Rough figures, taken from calculations and perturbed at random

According to approximate DFT-HSE06, the H–Fe complex (H$_\text{i}$–Fe$_\text{Ga}$) in beta-Ga$_{2}$O$_{3}$ has a binding energy E$_{b}$ (Fe$_\text{Ga}$[-] + H$_\text{i}$[+] -> (Fe$_\text{Ga}$–H$_\text{i}$)[0], energy cost of separating the pair) of 1.05 eV. According to approximate DFT-HSE06, the P–Mg complex (P$_\text{N}$–Mg$_\text{Ga}$) in wurtzite GaN (remark: Mg_Ga–P_N can rearrange into a lower defect) has a binding energy E$_{b}$ (Mg$_\text{Ga}$[-] + P$_\text{N}$[0] -> (Mg$_\text{Ga}$–P$_\text{N}$)[-], energy cost of separating the pair) of -0.29 eV. According to approximate DFT-HSE06, Sc on Hf's site next to Zr on Hf's site in monoclinic HfO2 (space group P21/c) has a binding energy E$_{b}$ (Sc$_\text{Hf}$[0] + Zr$_\text{Hf}$[0] -> (Sc$_\text{Hf}$–Zr$_\text{Hf}$)[0], energy cost of separating the pair) of 0.2 eV. According to approximate DFT-HSE06, the N–C complex (N$_\text{i}$–C$_\text{Si}$) in 4H-SiC (remark: C_Si–N_i(0) can rearrange into a lower defect; C_Si–N_i can rearrange into a lower defect; N_i can rearrange into a lower defect) has a binding energy E$_{b}$ (C$_\text{Si}$[0] + N$_\text{i}$[0] -> (C$_\text{Si}$–N$_\text{i}$)[0], energy cost of separating the pair) of 1.59 eV.